# Output of a DFT surrogate for materials that may not exist

Ga10AuP5Se4 in Cm; ML-r²SCAN; estimated E_gap: 0.6 eV
a-Ga₁₂C₆₇H₂₁ (2.175 g/cm3); ML-r2SCAN+rVV10 (remark: a learned potential made the glass); formation energy: 0.3 eV per atom